Surrogate-model predictions (not simulated directly)

We ran ML-r²SCAN on ZnZr12Mg3 (space group P4/mmm, no. 123) and found that its stiffness coefficient c33 is 128 GPa. We ran ML-r²SCAN on ZrNb3N3 (space group Cmcm, no. 63) and found that its stiffness coefficient c33 is 493 GPa. When Al3Fe2Yb (space group P-62c, no. 190) is calculated with ML-r²SCAN, the stiffness coefficient c33 is 183 GPa. When IrMnCr2N (space group Pmm2, no. 25) is calculated with ML-r²SCAN, the stiffness coefficient c33 is 336 GPa. We ran ML-r²SCAN on Ag4Ti3Hf3Sb2 (space group P2/m, no. 10) and found that its stiffness coefficient c33 is 167 GPa. When Cu3Fe3Ga2InCa (space group C2/c, no. 15) is calculated with ML-r²SCAN, the stiffness coefficient c33 is 163 GPa. When Sn5In2Ir5 (space group I4mm, no. 107) is calculated with ML-r²SCAN, the stiffness coefficient c33 is 248 GPa. When magnesium dioxide (space group C2/c, no. 15) is calculated with ML-r²SCAN, the stiffness coefficient c33 is 242 GPa.